Q: What does ML-r2SCAN with hybrid band edges give for amorphous Si2Tm2O7 on InAlAs2 (remark: a learned potential made the glass; this method failed a lab check; 4f levels left out)?
A: The conduction band offset (Si2Tm2O7 minus InAlAs2) is 2.43 eV.

Task: estimate the ML-r2SCAN+rVV10 result for P4mm BaTiO3(110)/Pnma Sb2Se3(100) (remark: this method failed a lab check).
Answer: work of interfacial separation 0.45 J m⁻²